Estimates, from a fitted model

Columns: ML-estimated thermal conductivity k [W/(m K)]; ML-estimated volume per atom [Å³/atom]; ML-estimated rigidity [GPa]
LuPtAs = 3.89 19.4 54
gold(III) phosphate (AuPO₄) = 7.2 14.1 17.8
Co₁₇S₁₈ (P3₁21, no. 152) = 9.1 13.5 56
Bi0.005Sr1.995Nb2O7 = 1.39 13.7 60
SnAg₃Ge₇ (P2₁/m, no. 11) = 11.4 20 29.3
SrH₂O₂ = 8.1 12.0 19.6
CaHfSb = 9.7 26 36.6
C1.5Al0.5O3 = 4.88 12.5 25.1
NaZn₄Sb₁.₂As₁.₈ (P6₃/mmc, no. 194) = 1.44 22 16.6
NiAl₂S₄ = 4.49 18.4 29.8
Fe₅La₃O₁₂ = 4.32 12.9 59
GdBiO3 (R-3c) = 1.63 15.4 42.7
PdNa₂Se₂ = 1.55 23 13.3
Al₀.₂₇In₀.₇₃As = 6.9 26 31.8
Cu12As5 = 20.3 13.8 30.3
AsAuS₄ = 3.21 25 9.7
Ta2O2(Ge2O5)(GeO3)2 = 6.9 12.9 66
In₂DyP₂ = 4.27 24 38.9
GeS₀.₃O₀.₇ = 2.31 17.5 25.2
Gd₇S₆Cl₉ = 1.35 24 26.3
Lu₂Bi₂Y₂Si₆O₂₁ = 2.38 13.0 59
SnCdTl₂Se₄ (I4̄, no. 82) = 0.490 28 12.9
Pb₀.₈Ca₀.₂S (Pnma, no. 62) = 0.86 26 28.3
K₀.₉₇Rb₀.₀₃BrO₃ = 1.13 17.1 12.1
Sn₂Li₆Se₇ (C2/c, no. 15) = 2.20 24 13.5
Eu2Sn(NCl)2 = 2.54 21 27.6
EuO2 = 5.4 13.1 60
MnPO₂ = 5.2 12.9 39.1
Mg₀.₈₉Zn₀.₁₁O = 9.4 9.4 117
Ta₀.₁Ti₀.₉Te₂ = 3.79 26 21.2
Cd₂S₀.₉Ir₀.₁O₃F₂ = 1.47 14.1 19.1
Rh₂Bi₂Se = 6.8 21 34.2